orthorhombic SnLa (Cmcm) | ML-DFT-r2SCAN (remark: without LO-TO splitting) | highest phonon wavenumber at q = 0 (without LO–TO splitting) 144 cm⁻¹
rhombohedral platinum silicide (R-3m) | ML-DFT-r2SCAN (remark: without LO-TO splitting) | highest phonon wavenumber at q = 0 (without LO–TO splitting) 368 cm⁻¹
tetragonal Zr<sub>6</sub>CoLaSr<sub>17</sub>Ge<sub>2</sub>O<sub>36</sub> (I4mm) | ML-DFT-r2SCAN (remark: without LO-TO splitting) | highest phonon wavenumber at q = 0 (without LO–TO splitting) 776 cm⁻¹
rhombohedral Ru<sub>3</sub>Zr<sub>2</sub>Ge<sub>2</sub> (R3m) | ML-DFT-r2SCAN (remark: without LO-TO splitting) | highest phonon wavenumber at q = 0 (without LO–TO splitting) 254 cm⁻¹